cubic ScMnNi<sub>4</sub> (110) surface (space group F-43m)
functional: ML-r2SCAN
work function: 4.09 eV

Ba3SrO4 (space group R-3m), F on O's site
functional: ML-r²SCAN with HSE06 band edges
remark: further charges may be stable
transition level above valence band (+1/0): 3.63 eV

Ba12GaZn5 (space group C2/m), Ba migration by the interstitial mechanism, path: the easiest
functional: ML-r²SCAN+rVV10 on a learned potential's paths
migration barrier: 0.28 eV

triclinic CsKGaCl<sub>8</sub> (space group P-1)
functional: ML-HSE06
predicted band gap: 3.05 eV

Ca<sub>3</sub>Y on Al<sub>2</sub>O<sub>3</sub>, with 2 interfacial O atoms per nm²
functional: ML-r2SCAN
remark: a learned potential made the glass; this method failed a lab check
effective work function: 3.24 eV

amorphous Si26Te55H9O10 at 2.462 g/cm³
functional: ML-r²SCAN+rVV10
remark: a learned potential made the glass
formation energy: -0.09 eV/atom

tetragonal TiVMoZn (112) surface (space group P4mm)
functional: ML-r2SCAN
surface energy: 2.25 J/m2

orthorhombic TiV<sub>2</sub>Mo (021) surface (space group Cmcm)
functional: ML-RPBE
adsorption energy of N by RPBE: -2.64 eV

1L SnS supported on In(101)
functional: ML-r²SCAN+rVV10
unrelaxed work of separation: 0.50 J/m²

monoclinic Mg<sub>3</sub>(VO<sub>4</sub>)<sub>2</sub> (100) surface (space group P2<sub>1</sub>/c)
functional: ML-r2SCAN
ionization energy: 7.86 eV

tetragonal Cd<sub>43</sub>Si<sub>7</sub>TeP<sub>14</sub>S<sub>7</sub> (space group P-4m2)
functional: ML-r²SCAN+rVV10
predicted band gap: 0.24 eV

orthorhombic SrCaCu<sub>2</sub>O<sub>4</sub> (space group Amm2)
functional: ML-r2SCAN
predicted band gap: 0.89 eV

hexagonal Hf (space group P6<sub>3</sub>/mmc), dilute Ru solute
functional: ML-r2SCAN
heat of solution from its element: 0.50 eV

fcc Rh, dilute Ag solute
functional: ML-r2SCAN
heat of solution from its element: 1.13 eV

orthorhombic ClWB<sub>2</sub> (010) surface (space group Pmc2<sub>1</sub>)
functional: ML-r2SCAN
work function: 4.63 eV

a-Sb-Se-S (26 at.% Se and 6 at.% S, balance Sb)
functional: ML-r²SCAN with HSE06's shift
remark: a learned potential made the glass; this method failed a lab check
predicted Tauc gap: 0.39 eV

SiC (space group P63mc), Al on C's site
functional: ML-r²SCAN with HSE06 band edges
remark: further charges may be stable
transition level above valence band (+1/0): 1.34 eV

orthorhombic LiFeSiO<sub>4</sub> (100) surface (space group Pna2<sub>1</sub>), from the bulk band edges
functional: ML-r2SCAN
ionization energy: 7.28 eV

InGaAs<sub>2</sub>(001)/Nb<sub>3</sub>In interface
functional: ML-r²SCAN with HSE06 band edges
remark: this method failed a lab check
electron barrier: -0.09 eV

Sm6CrO12 (space group R-3)
functional: ML-PBE0
static permittivity: 31.5

trigonal ZrNb<sub>4</sub>Se<sub>4</sub> (10-12) surface (space group P-3m1)
functional: ML-r2SCAN
work function: 3.82 eV

orthorhombic Na<sub>8</sub>InW<sub>4</sub>O<sub>15</sub> (space group Imm2)
functional: ML-r2SCAN
bulk modulus: 106 GPa

tetragonal Ti<sub>3</sub>Pd<sub>2</sub>Zn (space group P4/mmm)
functional: ML-r2SCAN
plasma frequency: 3.92 eV

Ga<sub>2</sub>AsSb(110)/Ni<sub>2</sub>Si interface
functional: ML-r2SCAN
interface energy: 1.19 J/m²